# Estimates from a network trained on simulations for real and hypothetical materials

We ran ML-r2SCAN on Y4Ag3Pd9Au2 (space group Cm) and found that its imaginary part of the dielectric function at 633 nm is 19.

We ran ML-r2SCAN on Zn5Pd4Cu (space group P4/mmm) and found that its imaginary part of the dielectric function at 633 nm is 9.

When SrCoCuGe2 (space group I-4m2) is calculated with ML-r2SCAN, the imaginary part of the dielectric function at 633 nm is 13.

When Ba3SrGa8 (space group Imma) is calculated with ML-r2SCAN, the imaginary part of the dielectric function at 633 nm is 19.

When Nb2CoSi3 (space group P-6m2) is calculated with ML-r2SCAN, the imaginary part of the dielectric function at 633 nm is 21.

When Ba4PdO (space group Cmcm) is calculated with ML-r2SCAN, the imaginary part of the dielectric function at 633 nm is 5.

When Ba5Li7C2 (space group P-6m2) is calculated with ML-r2SCAN, the imaginary part of the dielectric function at 633 nm is 6.

We ran ML-r2SCAN on Ag2InZnGa (space group P2_1/m) and found that its imaginary part of the dielectric function at 633 nm is 24.

We ran ML-r2SCAN on TiZn6In5 (space group Cmmm) and found that its imaginary part of the dielectric function at 633 nm is 38.

When Mo2RhTe6 (space group C2/m) is calculated with ML-r2SCAN+rVV10, the imaginary part of the dielectric function at 633 nm is 13.

When CaAu2Zn3 (space group P4/nmm) is calculated with ML-r2SCAN, the imaginary part of the dielectric function at 633 nm is 14.

We ran ML-r2SCAN on TbCr2Cu2 (space group I4/mmm) and found that its imaginary part of the dielectric function at 633 nm is 20.

We ran ML-r2SCAN on Mg3Ru (space group P3m1) and found that its imaginary part of the dielectric function at 633 nm is 20.

We ran ML-r2SCAN on LaNiAuZn (space group R3m) and found that its imaginary part of the dielectric function at 633 nm is 17.

When Mn2Rh6SiB (space group R-3m) is calculated with ML-r2SCAN, the imaginary part of the dielectric function at 633 nm is 24.

When ScGe6Zn (space group Amm2) is calculated with ML-r2SCAN, the imaginary part of the dielectric function at 633 nm is 31.

When Ca3Rh2Au (space group R-3c) is calculated with ML-r2SCAN, the imaginary part of the dielectric function at 633 nm is 15.

We ran ML-r2SCAN on Sr4La8Zn3Pd (space group Pmm2) and found that its imaginary part of the dielectric function at 633 nm is 17.

We ran ML-r2SCAN on NaAl4 (space group I4/mmm) and found that its imaginary part of the dielectric function at 633 nm is 37.

When La6ZnGa (space group I4/mmm) is calculated with ML-r2SCAN, the imaginary part of the dielectric function at 633 nm is 25.

When MgPd3Cu2 (space group P-3m1) is calculated with ML-r2SCAN, the imaginary part of the dielectric function at 633 nm is 18.

When ZrMnTe4 (space group Pnc2) is calculated with ML-r2SCAN+rVV10, the imaginary part of the dielectric function at 633 nm is 10.

We ran ML-r2SCAN on Mg6As3O2 (space group I4/mmm) and found that its imaginary part of the dielectric function at 633 nm is 1.

We ran ML-r2SCAN on Zr15Sn10P2Pd2 (space group P3m1) and found that its imaginary part of the dielectric function at 633 nm is 19.

When Ir5PtBeZnAl4 (space group R-3m) is calculated with ML-r2SCAN, the imaginary part of the dielectric function at 633 nm is 16.

When Sc3RuZn8 (space group P3m1) is calculated with ML-r2SCAN, the imaginary part of the dielectric function at 633 nm is 21.

We ran ML-r2SCAN on LuNiSi (space group Pnma) and found that its imaginary part of the dielectric function at 633 nm is 17.

We ran ML-r2SCAN on Sr3Rh7Zn2 (space group R-3m) and found that its imaginary part of the dielectric function at 633 nm is 22.

We ran ML-r2SCAN+rVV10 on BaSn2As2 (space group R-3m) and found that its imaginary part of the dielectric function at 633 nm is 16.

We ran ML-r2SCAN on Zr4VZn2B3Ru10 (space group Pmm2) and found that its imaginary part of the dielectric function at 633 nm is 25.

When SrTaVIr2 (space group I-4m2) is calculated with ML-r2SCAN, the imaginary part of the dielectric function at 633 nm is 16.

We ran ML-r2SCAN+rVV10 on LaAg2Sb2 (space group Cmcm) and found that its imaginary part of the dielectric function at 633 nm is 15.